ML-r²SCAN shifted to the HSE06 gap predicts that Lu4Ti3O12 in P-1, No. 2 has an Abbe number (νd) of 31.
ML-r²SCAN+rVV10 shifted to the HSE06 gap predicts that Cs4MgBr6 in R-3c has an Abbe number (νd) of 37.
ML-r²SCAN+rVV10 shifted to the HSE06 gap gives C2H5N2F in Cmc21 an Abbe number (νd) of 61.
ML-r²SCAN+rVV10 shifted to the HSE06 gap predicts that CsY(SeO3)Cl2 in P21/c, No. 14 has an Abbe number (νd) of 43.
ML-r²SCAN+rVV10 shifted to the HSE06 gap gives Ba4N2ICl in Pa-3, No. 205 an Abbe number (νd) of 9.
ML-r²SCAN shifted to the HSE06 gap predicts that strontium tetrafluoroborate in C2/m, No. 12 has an Abbe number (νd) of 130.
ML-r²SCAN shifted to the HSE06 gap predicts that NaLiCa2F6 in I-4m2 has an Abbe number (νd) of 105.
ML-r²SCAN shifted to the HSE06 gap gives Ba5Y6O14 in C2, No. 5 an Abbe number (νd) of 37.
ML-r²SCAN shifted to the HSE06 gap predicts that MgYb(CN2)Cl2 in Cm has an Abbe number (νd) of 17.
ML-r²SCAN+rVV10 shifted to the HSE06 gap gives CdSn3H8 in R-3m, No. 166 an Abbe number (νd) of 7.
ML-r²SCAN+U+rVV10 shifted to the HSE06 gap predicts that Tl2MoOCl5 in I4mm has an Abbe number (νd) of 14.
ML-r²SCAN+rVV10 shifted to the HSE06 gap gives Cs2SbBrF4 in I4/m, No. 87 an Abbe number (νd) of 28.